Estimates, from a fitted model

# ML-estimated band gap [electron volts]; ML-estimated bulk modulus K [GPa]; ML-estimated Debye temperature [kelvin]
CdCu1.94Tl0.06SnSe4 = 0.97, 59, 220
Cs0.3Rb0.7NbWO6 = 3.41, 83, 340
Hg2Ge2TeSe4 = 1.45, 29.7, 150
K3La4Si3GaO15 = 5.99, 100, 430
zinc aluminum gallium oxide ZnAl0.43Ga1.57O4 = 4.86, 199, 590
RbAlSn2Ge2Se8 = 1.76, 22.4, 180
GeBi4S7 = 0.95, 41.8, 210
cadmium bismuth oxide Cd0.99Bi0.01O (Fm-3m, #225) = 2.44, 148, 340
TbCu3Te2.88S0.12 = 0.41, 55, 210
SmMn2S3O8 = 4.42, 64, 360
tin zirconium titanium oxide SnZr0.48Ti0.52O3 = 2.19, 33.9, 300
CdIn2GeAs4 = 0.45, 64, 240
K3Fe2P3S12 = 1.93, 20.5, 220
Sn3As0.03N3.97 = 1.78, 165, 470
CaTi3V7C2O21 = 0.88, 167, 580
Y2Zn2Si3WO14 = 4.02, 129, 470